A fitted model's guesses for materials that may not exist.

ML-r2SCAN meta-GGA gives Pd5AuP2 (Immm) a plasma frequency of 4.13 eV. ML-r2SCAN+rVV10 with HSE06 band edges gives monolayer TiS3 on Ir(100) (remark: this method failed a lab check) a Φ_Bn of 0.07 eV. ML-r2SCAN+rVV10 predicts that Al(111) on InTaO4(−111) (wolframite structure) (remark: this method failed a lab check) has an ideal work of separation (W_sep) of 1.46 J m-2. ML-r2SCAN, quasi-harmonic to first order gives Zr31Ge3N36 (Cmmm) a r2SCAN-calculated average linear thermal expansivity at T = 300 K of 7.1 ×10⁻⁶ K⁻¹. ML-r2SCAN meta-GGA gives Hf3Ga (I4/mmm) a ΔH_f of -0.24 eV atom⁻¹. ML-r2SCAN+rVV10 with HSE06 band edges gives a CsS(101)/B6P(10-11) heterostructure a valence band offset of CsS with respect to B6P of 0.66 eV. ML-HSE06 hybrid DFT gives Fe3Li2N3 (Cm) a predicted bandgap of 1.03 eV. ML-r2SCAN+rVV10 predicts that 1L-WSSe (S side down) supported on Al(110) has an unrelaxed work of adhesion of 0.59 J m-2. ML-r2SCAN+rVV10 predicts that amorphous Ge91Ti9 oxide (remark: a learned potential made the glass) has a mass density of 3.57 g/cm3. an ML model of a dielectric-dependent hybrid + spin-orbit coupling predicts that β-AlIn0.25Ga0.75O3/β-AlIn0.5Ga0.5O3 on β-Al0.75Ga1.25O3(−201) (remark: this method failed a lab check) has a conduction band offset of β-AlIn0.5Ga0.5O3 with respect to β-AlIn0.25Ga0.75O3 of -0.39 eV. ML-r2SCAN+rVV10 with HSE06 band edges predicts that Ca2SiO4(100) contacted by TiN(100) (remark: this method failed a lab check) has a Φ_Bn of 1.55 eV. ML-r2SCAN meta-GGA predicts that Ga3V4TlO16 (I-4) has a bulk elastic modulus of 81 GPa. ML-r2SCAN meta-GGA gives non-crystalline Zr0.77La0.15Nb0.08Ox (remark: a learned potential made the glass) a static dielectric constant of 24.4. ML-HSE06 hybrid DFT gives a Sb-for-O substitution in InSiO3 (P-31m) (remark: further charges may be stable) an E(0/−1) - E_VBM of 2.86 eV. ML-r2SCAN meta-GGA predicts that crystalline TiC in contact with amorphous HfSiO4, with 7 interfacial O atoms per nm² (remark: a learned potential made the glass; this method failed a lab check) has an EWF of 4.14 eV. ML-r2SCAN meta-GGA gives the Mg impurity in Ta at T = 800 K a Gibbs free energy of grain boundary segregation of -0.63 eV.